Rough figures, taken from calculations and perturbed at random

Q: What does approximate HSE give for N on O's site next to Si on Hf's site in HfSiO4 (space group I41/amd)?
A: The association energy for EF at the CBM (positive means attraction) is -0.22 eV.

Task: estimate the approximate HSE result for a Nb-on-Hf substitution adjacent to a Ca-on-Hf substitution in monoclinic hafnium(IV) oxide.
Answer: association energy for (Ca(Hf)-Nb(Hf))[3-] from Ca(Hf)[2-] + Nb(Hf)[-] (positive means attraction) -0.53 eV

Task: estimate the approximate r²SCAN result for Ca(i) migration in ordered zinc-blende SiGe (space group F-43m, no. 216) (q = +2).
Answer: three-dimensional migration energy 1.73 eV

Q: What does approximate HSE give for an O-on-N substitution adjacent to N on the B site in hexagonal boron nitride (remark: the host may rearrange around N_B(-1))?
A: The association energy for (N(B)-O(N))[-] from N(B)[-] + O(N)[0] (positive means attraction) is 4.64 eV.